Calculated results with some random noise added

Formula; Space group; System; Theory; Remark; Result
m-HfO2; -; v_O-C_O complex; approximate HSE06; "C_O–v_O(+8) may not be converged; the host may rearrange around C_O(+6); C_O(+6) may not be converged"; binding energy (positive if they attract) (Fermi level at the host's own trapped hole's level) -2.28 eV
cubic diamond (C); -; S_C-S_C complex; approximate HSE06; -; binding energy (positive if they attract) (Fermi level at the conduction band's bottom) 2.74 eV
wurtzite GaN; #186; In_Ga-Ca_Ga complex; approximate HSE06; -; binding energy (positive if they attract) (Ca_Ga(0) + In_Ga(0) → Ca_Ga–In_Ga(0)) 0.21 eV
monoclinic ZrO2; #14; H_i-C_O complex; approximate HSE06; -; binding energy (positive if they attract) (C_O(+2) + H_i(+1) → C_O–H_i(+3)) 1.09 eV